Predictions of a model fitted to DFT for known or invented materials (not calculations).

crystal & space group & theory & predicted band gap [eV] \\
\hline
BeSiO3 & R-3c, no. 167 & ML-DD-r2SCANH with spin-orbit coupling & 9.75 \\
CoO2 & I41/amd & ML-GW (G₀W₀@r2SCAN) & 0.64 \\